Surrogate-model predictions

We ran surrogate r2SCAN+rVV10 on Fm-3m Ag(111) on Pnma Cr3C(001) and found that its separation work is 3.1 J/m². When MnPd (110) deposited on SrSn (010) is calculated with surrogate r2SCAN+rVV10, the separation work is 1.5 J/m². We ran surrogate r2SCAN+rVV10 on R-3m TlErS2(0001) on I4/mmm La2O2Te(101) and found that its separation work is 0.6 J/m². When Rh$_{2}$P (110) deposited on LuMg (100) is calculated with surrogate r2SCAN+rVV10, the separation work is 4 J/m². We ran surrogate r2SCAN+rVV10 on SrAg$_{5}$ (11$\bar{2}$1) deposited on Ca$_{2}$Al$_{2}$O$_{5}$ (010) (remark: this method failed a lab check: work of separation) and found that its separation work is 1.1 J/m². When PdCoO$_{2}$ (01$\bar{1}$5) deposited on Ni$_{3}$Se$_{2}$ (10$\bar{1}$1) is calculated with surrogate r2SCAN+rVV10, the separation work is 1.7 J/m². We ran surrogate r2SCAN+rVV10 on HoRh (110) deposited on CuBSe$_{2}$ (110) (remark: this method failed a lab check: work of separation) and found that its separation work is 1.7 J/m². When Pmmn Ag3Sn(001) on Fdd2 Ba3P4(010) is calculated with surrogate r2SCAN+rVV10 (remark: this method failed a lab check: work of separation), the separation work is 0.9 J/m². We ran surrogate r2SCAN+rVV10 on Mo$_{3}$B$_{2}$ (100) deposited on MgCl$_{2}$ (0001) (remark: this method failed a lab check: work of separation) and found that its separation work is 0.5 J/m². We ran surrogate r2SCAN+rVV10 on Pt$_{2}$Si (112) deposited on Co$_{2}$MnGa (110) and found that its separation work is 3.9 J/m². We ran surrogate r2SCAN+rVV10 on Pnma YCrO3(001) on P-43m Cu3NbS4(110) and found that its separation work is 1.3 J/m². We ran surrogate r2SCAN+rVV10 on VTc (110) deposited on ZrW$_{2}$ (110) and found that its separation work is 5.2 J/m². When P-4m2 InGaAs2(100) [zincblende (110)] on P63/mmc AgCoO2(10-10) is calculated with surrogate r2SCAN+rVV10, the separation work is 1 J/m². When Ta$_{2}$C (10$\bar{1}$0) deposited on Zr$_{5}$Si$_{3}$ (10$\bar{1}$1) is calculated with surrogate r2SCAN+rVV10, the separation work is 4.5 J/m². When Mo$_{3}$B$_{2}$ (110) deposited on GaSb (110) is calculated with surrogate r2SCAN+rVV10 (remark: this method failed a lab check: work of separation), the separation work is 2.7 J/m². When Pd (100) deposited on YOF (01$\bar{1}$2) is calculated with surrogate r2SCAN+rVV10 (remark: this method failed a lab check: work of separation), the separation work is 1 J/m².